Estimated by a model fitted to DFT

| Compound | Functional | Remark | Work of separation [J m-2] |
|---|---|---|---|
| Tl (0001) on top of B-terminated AlB₂ (0001) | ML-r2SCAN+rVV10 | this method has passed no lab check, and failed one on pairs that react | 1.3 |
| P63/mmc Ru(10-11) on P63/mmc Nb2AlC(0001) | ML-r2SCAN+rVV10 | - | 5.9 |
| cubic YSb (100)/hexagonal NbN (101̄0) interface | ML-r2SCAN+rVV10 | - | 1.1 |
| monoclinic ScNbO₄ (110)/orthorhombic GdGaO₃ (100) interface | ML-r2SCAN+rVV10 | - | 2.3 |